Properties predicted by machine learning for materials that may not exist.

* LiMgNb$_6$Al$_3$O$_{18}$ (R3): ML-DFT-r2SCAN Poisson's ratio 0.289
* Y$_3$NiAs$_3$Pd$_2$ (P2$_1$/m): ML-DFT-r2SCAN Poisson's ratio 0.303
* TaPt4Zn3 (P4/mmm): ML-DFT-r2SCAN Poisson's ratio 0.324
* Ga$_5$Si$_8$As$_{12}$W$_{25}$ (P2$_1$/c): ML-DFT-r2SCAN Poisson's ratio 0.262
* Ni$_2$NbBO$_6$ (Pnma): ML-r²SCAN+U Poisson's ratio 0.293
* La2RhIrGe4 (Amm2): ML-DFT-r2SCAN Poisson's ratio 0.337
* 6H-perovskite Ba$_3$LuRu$_2$O$_9$: ML-DFT-r2SCAN Poisson's ratio 0.301
* MgIrRhSn intermetallic (F$\bar{4}$3m): ML-DFT-r2SCAN Poisson's ratio 0.350
* Sc$_2$MgSn$_3$ intermetallic (P4/mmm): ML-DFT-r2SCAN Poisson's ratio 0.347
* CrGa3Co7Bi21O48 (I41/acd): ML-r²SCAN+U Poisson's ratio 0.285
* Li$_2$Pr$_{10}$Mn$_3$Ga$_5$O$_{30}$ (Amm2): ML-r²SCAN+U Poisson's ratio 0.273
* KSi2N3 (Cmc21): ML-DFT-r2SCAN Poisson's ratio 0.223
* MoNi$_6$Zn intermetallic (P4/mmm): ML-DFT-r2SCAN Poisson's ratio 0.298
* Ag$_2$NbO$_3$ (silver niobium oxide) (R$\bar{3}$): ML-r²SCAN+rVV10 Poisson's ratio 0.386
* LaHfZnCu$_2$As$_4$ (R$\bar{3}$m): ML-DFT-r2SCAN Poisson's ratio 0.332
* Si$_3$Ga$_2$In (P4/mmm): ML-DFT-r2SCAN Poisson's ratio 0.338